Calculated results with some random noise added

Task: estimate the approximate HSE06 result for a complex of Mg at a site normally held by Al and Zr at a site normally held by Al at nearest-neighbour separation in α-Al2O3.
Answer: association energy for Mg_Al(0) + Zr_Al(+1) → Mg_Al–Zr_Al(+1) 0.67 eV